Estimated by a model fitted to DFT

Pm-3m SrMg(100)/Fd-3m MgCu2(111) | surrogate r2SCAN+rVV10 | work of separation 2.39 J/m²
P6_3/mmc VP(10-10)/Im-3m K(110) | surrogate r2SCAN+rVV10 | work of separation 0.94 J/m²
Pm-3m NiAl(110) on Pmmn RuB2(100) | surrogate r2SCAN+rVV10 | work of separation 3.73 J/m²
P-1 HfZrO4(001) [baddeleyite (001)]/Pnnm FeP2(010) | surrogate r2SCAN+rVV10 | work of separation 1.6 J/m²
AgMg(110) on AlF3(01−12) (rhombohedral trifluoride structure) | surrogate r2SCAN+rVV10 (remark: this method failed a lab check: a work of adhesion's change between two substrates) | work of separation 0.61 J/m²
P6_3/mcm Hf5Si3(10-10)/Cmcm Sr2Ta2O7(010) | surrogate r2SCAN+rVV10 (remark: this method failed a lab check: work of separation) | work of separation 2.16 J/m²
Pnma Na2S5(001)/R-3 MnTiO3(10-14) | surrogate r2SCAN+rVV10 | work of separation 0.75 J/m²
P4/mmm TaRu(101) on Cmcm ScGe2(010) | surrogate r2SCAN+rVV10 | work of separation 3.93 J/m²
I4/mmm NbGa3(101)/C2/m Pt3Si(11-1) | surrogate r2SCAN+rVV10 | work of separation 3.34 J/m²
Ni(001) deposited on Ti2N(111) (anti-rutile structure) | surrogate r2SCAN+rVV10 (remark: this method has passed no lab check, and failed one on pairs that react) | work of separation 3.95 J/m²
Fm-3m PtSn2(111) on P63/mmc Nb2AlC(0001) | surrogate r2SCAN+rVV10 | work of separation 2.93 J/m²
P4_2/mnm Ti2N(111)/P-62m Pt2Ge(10-10) | surrogate r2SCAN+rVV10 | work of separation 4.36 J/m²
Pm-3m Ti3AlN(100)/P-3m1 BaMg2Sb2(0001) | surrogate r2SCAN+rVV10 (remark: this method failed a lab check: work of separation) | work of separation 1.49 J/m²
Fm-3m La(100)/Pnma LaCrO3(001) | surrogate r2SCAN+rVV10 (remark: this method failed a lab check: work of separation) | work of separation 2.64 J/m²
Fm-3m TiC(100) on P4/mmm FeNi(001) | surrogate r2SCAN+rVV10 | work of separation 3.64 J/m²
Im-3m Ra(110)/I-42d CuInTe2(110) | surrogate r2SCAN+rVV10 (remark: this method failed a lab check: work of separation) | work of separation 1.21 J/m²